Approximate values: calculated results with some random noise added.

The approximate HSE06 hybrid DFT value of the binding energy of the complex (positive means attraction) for neutral pair from neutral constituents for the Si-vacancy pair (Si_Ga–V_As) in CuAu-I ordered In0.5Ga0.5As (ordered alloy phase) is 0.06 eV.
If approximate r2SCAN meta-GGA is used for Mg on In's site next to N on P's site in zinc-blende InP (F-43m), the resulting relative energy of the most stable configuration found at 4.9 Å separation (q = -1, closest pair set to zero) is about 0.61 eV.
Modelling diffusion of the Ni_Pt-V_Pt complex in fcc platinum with approximate r2SCAN meta-GGA, one finds that the vacancy–solute binding energy (positive values indicate attraction) is about 0.0 eV.
When the Sc-vacancy pair (Sc_Zr–V_O) in monoclinic zirconia (No. 14) is treated with approximate HSE06 hybrid DFT, the binding energy of the complex (positive means attraction) for neutral pair from neutral constituents is 3.79 eV.
Evaluating the binding energy of the complex (positive means attraction) for neutral pair from neutral constituents for the F-Zr pair (F_O–Zr_La) in A-lanthanum oxide (remark: a level of F_O(0) may be missing; a level of Zr_La(0) may be missing) with approximate HSE06 hybrid DFT gives 0.64 eV.
In approximate r2SCAN+rVV10, the work of separation W_sep associated with BAs(110) [F-43m] on a Pb2O3(10-1) [P21/c] substrate is 2.2 J m-2.
The partition energy E_part (in AlAs − in GaAs) obtained with approximate HSE06 hybrid DFT for interfacial Sn occupying Al or Ga lattice sites in the AlAs/GaAs(001) heterostructure (areal density 1.56 × 10¹⁴ cm⁻²) is -0.10 eV.
Estimated solute segregation energy at the strongest trapping site for the W(Te) alloy at 650 K (approximate r2SCAN meta-GGA): about -2.8 eV.
